crystal, symmetry, functional, elastic constant C44 [GPa]
SnTeF2, Pnna, ML-r2SCAN+rVV10, 10.1
Rb2NaAlH6, R-3m, ML-DFT (r2SCAN), 15.5
Nb-Fe-Ga compound NbFe6Ga, P4/mmm, ML-DFT (r2SCAN), 99.5
WTlSr3KO8, P-1, ML-DFT (r2SCAN), 37.9
Cs12Cu5V6O24 (cesium copper vanadium oxide), P-1, ML-r2SCAN+U, 12.0
Sc-Rh-In compound ScRh2In, P4/mmm, ML-DFT (r2SCAN), 87.2
Zr5AgIn3, P63/mcm, ML-DFT (r2SCAN), 47.5
BaPdAlSi2 (barium palladium aluminum silicide), I-4m2, ML-DFT (r2SCAN), 60.6
La2TaTiP4Ir4Ru2, I-4, ML-DFT (r2SCAN), 69.4
Ba-Ag-Ga compound Ba2AgGa10, I4/mmm, ML-DFT (r2SCAN), 38.0
Co-Pt-Rh compound Co5Pt2Rh2, I4/mmm, ML-DFT (r2SCAN), 134.1
OScAg4, P4/mmm, ML-DFT (r2SCAN), 23.0
Sc6Fe3Bi5Ir3Se13, P1, ML-DFT (r2SCAN), 29.4
Sr-In compound Sr13In2, R-3, ML-DFT (r2SCAN), 9.7
WMoN (tungsten molybdenum nitride), Pbcm, ML-DFT (r2SCAN), 139.2
Ga2Ag6Pt3F3 (gallium silver platinum fluoride), Immm, ML-DFT (r2SCAN), 23.6